Machine-learning estimates, not calculations

With surrogate r²SCAN+rVV10, we obtain for SrHg (100) on Au (111) a work of interfacial separation of 2.29 J/m^2.
Calculations on tetragonal GeO2 (110) on BeTe (110) with surrogate r²SCAN+rVV10 yield a work of interfacial separation of 0.56 J/m^2.
Calculations on NbIr3 (100) on YMg (100) with surrogate r²SCAN+rVV10 yield a work of interfacial separation of 4.61 J/m^2.
Calculations on R-3m BaNiF6(10-10) on P21 HfZrO4(001) [ferroelectric hafnia (100)] with surrogate r²SCAN+rVV10 yield a work of interfacial separation of 1.24 J/m^2.
With surrogate r²SCAN+rVV10, we obtain for P4/mmm TiAlN2(001) [rock salt (100)] on P63/mmc Co(10-10) a work of interfacial separation of 3.35 J/m^2.
Calculations on P63/mcm Sc5Si3(0001) on P63/mmc Nd(0001) with surrogate r²SCAN+rVV10 yield a work of interfacial separation of 2.22 J/m^2.
With surrogate r²SCAN+rVV10, we obtain for Ru5Si3 (010) on IrO2 (100) a work of interfacial separation of 3.5 J/m^2.
Calculations on P42/mnm ZnF2(100) on Fm-3m BaTe(100) with surrogate r²SCAN+rVV10 yield a work of interfacial separation of 0.58 J/m^2.
Calculations on Mg(0001) on NaF(110) (rock salt structure) with surrogate r²SCAN+rVV10 (remark: this method failed a lab check: a work of adhesion's change between two substrates) yield a work of separation (WoS) of 0.51 J/m^2.
With surrogate r²SCAN+rVV10, we obtain for HfTe2 (0001) on MnIr (112) a work of interfacial separation of 1.31 J/m^2.
Calculations on NbRh3 (111) on NdAlO3 (10-11) with surrogate r²SCAN+rVV10 (remark: this method failed a lab check: work of separation) yield a work of interfacial separation of 1.63 J/m^2.
With surrogate r²SCAN+rVV10, we obtain for Li2AgSb (110) on NdPdBi (110) a work of interfacial separation of 1.67 J/m^2.
With surrogate r²SCAN+rVV10, we obtain for Hf2S (10-12) on MoSi2 (001) a work of interfacial separation of 3.68 J/m^2.
With surrogate r²SCAN+rVV10, we obtain for P-3m1 PtTe2(0001) on Fm-3m Co2MnSi(111) a work of interfacial separation of 2.59 J/m^2.
With surrogate r²SCAN+rVV10, we obtain for Pm-3m ScRh3(110) on Pnma SrNbO3(010) a work of interfacial separation of 3.1 J/m^2.
With surrogate r²SCAN+rVV10, we obtain for InPO4 (011) on Ta3N5 (110) a work of interfacial separation of 1.36 J/m^2.
Calculations on CuAl (001) on cubic GeTe (110) with surrogate r²SCAN+rVV10 (remark: this method failed a lab check: work of separation) yield a work of interfacial separation of 1.4 J/m^2.
With surrogate r²SCAN+rVV10, we obtain for CuS2 (110) on CuGaSe2 (110) (remark: this method failed a lab check: work of separation) a work of interfacial separation of 0.73 J/m^2.
Calculations on I-42d CuGaSe2(101) on F-43m ZnSe(110) with surrogate r²SCAN+rVV10 yield a work of interfacial separation of 0.34 J/m^2.
With surrogate r²SCAN+rVV10, we obtain for InTe (110) on V (110) a work of interfacial separation of 2.35 J/m^2.
Calculations on Bi2Ir2O7 (100) on Cu3VS4 (100) with surrogate r²SCAN+rVV10 (remark: this method failed a lab check: work of separation) yield a work of interfacial separation of 1.09 J/m^2.
Calculations on Pm-3m SrTl(100) on Fm-3m Au(111) with surrogate r²SCAN+rVV10 yield a work of interfacial separation of 2.25 J/m^2.
With surrogate r²SCAN+rVV10, we obtain for Tm (0001) on BaGeO3 (001) (remark: this method failed a lab check: work of separation) a work of interfacial separation of 1.54 J/m^2.
With surrogate r²SCAN+rVV10, we obtain for TaC (100) on CaGa2As2 (11-20) (remark: this method failed a lab check: work of separation) a work of interfacial separation of 1.12 J/m^2.